These calculated values have been blurred a little, so none is exact

sapphire (Al2O3), C(O)-Mg(Al) by approximate HSE06 -> complex binding energy for neutral pair from neutral constituents (isolated defects minus complex) 2.42 eV